Calculated results with some random noise added

| formula | space group | system | theory | remark | result |
|---|---|---|---|---|---|
| β-Ga2O3 | - | nearest-neighbor pair of an O_i interstitial and aluminum on the gallium site | approximate HSE06 | - | ε(0/-2) referenced to the valence band edge 3.13 eV |
| HfO2 | Pca21 | one Mg atom in place of a host Hf atom as a nearest neighbour of the Ti-on-Hf substitution | approximate HSE06 | the host may rearrange around Mg_Hf–Ti_Hf(0); the host may rearrange around Mg_Hf(0) | binding energy for all-neutral constituents 1.08 eV |
| germanium | - | C on Ge's site next to interstitial O | approximate HSE06 | - | equilibrium binding energy at the conduction band's bottom 0.71 eV |
| 4H-SiC | P63mc | O_C-Ti_Si complex | approximate HSE06 | - | +2/+1 level relative to the VBM 2.15 eV |
| ZnO | - | Pd_int(+1), wurtzite, unpaired electrons: 1 | approximate HSE06 | - | kinetic barrier to long-range diffusion (within the (0 0 1) plane) 0.18 eV |
| zinc-blende ZnSe | F-43m | Al on Zn's site next to Al on Zn's site | approximate HSE06 | - | binding energy, neutral complex from neutral partners -0.96 eV |
| zinc-blende BAs | - | complex of an As_B substitution and As substituting for B | approximate HSE06 | - | binding energy (positive if they attract) (As_B(+1) + As_B(+2) → As_B–As_B(+3)) -0.75 eV |
| hafnon, HfSiO4 | - | Cl_O–V_O pair in the +3 charge state | approximate r2SCAN | - | migration barrier (in all three dimensions) 2.87 eV |
| GaN | P63mc | Fe migration by the interstitial mechanism, wurtzite, charge +2, unpaired electrons: 4 | approximate r2SCAN | - | migration barrier (within the (0 0 1) plane) 0.69 eV |
| monoclinic ZrO2 | - | Si_Zr-Ti_Zr pair | approximate HSE06 | some electrons of Si_Zr–Ti_Zr(-2) may be the host's own | binding energy (positive if they attract) (Si_Zr(-1) + Ti_Zr(-1) → Si_Zr–Ti_Zr(-2)) 0.21 eV |
| alpha-Al2O3 | - | single Hf atom replacing Al adjacent to a single Hf atom replacing Al | approximate HSE06 | - | transition level for -1/-2 relative to the VBM 7.7 eV |
| Hf0.5Zr0.5O2 in hafnia's polar orthorhombic form, with Hf and Zr in alternate (001) planes | - | W_Hf substitutional defect with C occupying one O site as its nearest neighbour | approximate HSE06 | some electrons of C_O–W_Hf(-4) may be the host's own | binding energy associated with C_O(-2) + W_Hf(-2) → C_O–W_Hf(-4) 0.83 eV |